Q: What does ML-r2SCAN with hybrid band edges give for a-Hf0.8Ti0.2O1.22N0.52 on top of 3C-SiC (remark: a learned potential made the glass; this method failed a lab check)?
A: The conduction-edge offset (Hf0.8Ti0.2O1.22N0.52 relative to 3C-SiC) is 1.23 eV.

Q: What does ML-r2SCAN+rVV10 give for Ba2SeCl2 (R-3m, rhombohedral)?
A: The isotropic average of the lattice thermal conductivity tensor at 300 K without isotopic disorder (phonon Boltzmann equation, r2SCAN meta-GGA) is 2.45 W/(m·K).

Task: estimate the ML-r2SCAN+rVV10 result for amorphous Si72Al11Sr11Zr6 oxide (remark: a learned potential made the glass).
Answer: formation energy E_f -3.09 eV atom⁻¹

Q: What does ML-PBEsol + SOC give for Ta2PdSe6 (C2/m, monoclinic)?
A: The room-temperature resistivity is 85 μΩ·cm.

Task: estimate the ML-DFT (r2SCAN) result for a VN contact on AlP (110).
Answer: areal energy density of the interface 0.99 J/m2

Task: estimate the ML-DFT-PBEsol result for NaSb5O8 (P-1).
Answer: estimated E_g 2.52 eV

Task: estimate the ML-HSE06 + SOC result for the AlxGa1−xSb (x = 0.125)–AlAs1−xSbx (x = 0.8125) heterointerface, strained to In0.1875Ga0.8125As (001) (remark: this method failed a lab check).
Answer: valence-band offset (Al0.125Ga0.875Sb minus AlAs0.1875Sb0.8125) 0.57 eV

Q: What does ML-r2SCAN+rVV10 give for a-Se48Sb35Sn17 (remark: a learned potential made the glass)?
A: The Young's modulus (Y) is 23.9 GPa.